The ML-estimated band gap of I2O11Pr2Se has a value of 3.7 electronvolts.

Quick answer: CMnN2 has a room-temperature ML-estimated energy gap of 3.14 eV.

The material of interest, ZnS0.1Se0.9, has an ML-estimated band gap of 2.64 eV.

As2Ba2O8Zn — ML-estimated E_g: 5.3 eV

The ML-estimated bandgap characteristic of Te0.96Se0.04 is 0.56 eV.

The room-temperature ML-estimated bandgap of Ga0.97In1.03S3 comes to 2.7 electron volts.

The ML-estimated band gap of SrMn0.9Fe0.1O3 equals 1.83 electron volts.

> what's the room-temperature ML-estimated band gap energy of AgBiHgSe3?
0.11 eV